Machine-learning estimates, not calculations

BN, Ba substituting B and migrating via a B vacancy, q = -4, zinc-blende | surrogate r2SCAN | migration barrier: 3.83 eV
β-Si3N4, Al-on-Si substitution next to an extra Be atom between lattice sites | ML-estimated HSE06 (remark: shallow levels aren't counted) | transition level above valence band (+1/-1): 4.09 eV
zinc-blende Si0.5Ge0.5, complex of substitutional vanadium on the Si site and substitutional I on the Ge site, compositionally ordered alloy | ML-HSE | binding energy for I_Ge[1+] + vanadium_Si[0] ⇌ (I_Ge–vanadium_Si)[1+] (positive if bound): 1.39 eV
monoclinic ZrO2 in P21/c, C_Zr-Sc_Zr complex | surrogate HSE06 | binding energy when E_F lies at the host's own trapped hole's level: 0.57 eV
wurtzite GaN, complex of Si on the N sublattice and As on the N sublattice at nearest-neighbour separation | ML-predicted HSE06 (remark: shallow levels aren't counted) | energy of the 0/-1 transition above the valence band top: 1.9 eV
2H-MoS2 in P63/mmc, substitutional C on the S sublattice next to Sr on the Mo site | surrogate HSE06 | Fermi-level-dependent binding energy at the valence band's top: 1.58 eV
zinc-blende InP, Hf interstitial in charge state 0 | surrogate r2SCAN | migration energy: 1.35 eV
Al2O3 in C2/m, Br migration by the vacancy mechanism, θ-phase, on O's site, paired with a vacancy of O, charge +1 | ML-predicted HSE06 | diffusion barrier: 4.34 eV
germanium, Pt on Ge's site next to Sn on Ge's site | ML-estimated HSE06 (remark: shallow levels aren't counted) | +1/0 level, VBM-referenced: 0.03 eV
wurtzite AlN, 1NN complex of the Ca-on-Al substitution with Mn on the Al sublattice | ML-predicted HSE06 (remark: shallow levels aren't counted) | +1/0 ionization level above the VBM: 1.17 eV
3C-SiC in F-43m, pair made of bromine replacing silicon and vanadium replacing silicon | surrogate HSE06 (remark: shallow levels aren't counted) | ε(+3/+2) − Ev: 0.46 eV
cubic Y2O3, complex of substitutional beryllium on the yttrium sublattice and a lanthanum atom occupying an yttrium site | ML-predicted HSE06 (remark: shallow levels aren't counted) | -1/-2 level, VBM-referenced: 5.56 eV